ML-r2SCAN+rVV10 predicts that orthorhombic La₃InS₆ (space group P2₁2₁2) has a hole mass of 1.46 m_e.
ML-r2SCAN+rVV10 predicts that Sr3Zn5Hg2Se2S3O5 (space group P63mc) has a hole mass of 1.12 m_e.
ML-DFT (r2SCAN) gives triclinic RaY₄Be₃Se₈Cl₄O₂₄ (space group P1̄) a hole mass of 8.9 m_e.
ML-DFT (r2SCAN) predicts that Ca2Ta2O7 (space group Cmcm) has a hole mass of 2.47 m_e.
ML-r2SCAN+rVV10 gives rhombohedral SrSnTe₂ (space group R3) a hole mass of 0.56 m_e.
ML-r2SCAN+rVV10 predicts that LaNiI (space group P-3m1) has a hole mass of 1.73 m_e.
ML-DFT (r2SCAN) predicts that hexagonal Sr₅Si₃O₁₃ (space group P6₃/m) has a hole mass of 7.9 m_e.
ML-DFT (r2SCAN) gives orthorhombic Ca₂MnAs₂ (space group Ibam) a hole mass of 1.35 m_e.
ML-DFT (r2SCAN) gives rhombohedral YPtSbO₆ (space group R3̄) a hole mass of 3.5 m_e.
ML-DFT (r2SCAN) predicts that tetragonal Sr₂ZnMoO₆ (space group I4/m) has a hole mass of 1.60 m_e.
ML-HSE06 with spin-orbit coupling where it matters, averaged at 300 K, over all directions gives tetragonal AgMgBeAlTe₄ (space group I4̄) an average hole effective mass (HSE06) of 0.62 m_e.
ML-DFT (r2SCAN) predicts that orthorhombic sodium zinc orthosilicate (space group Pna2₁) has a hole mass of 7.7 m_e.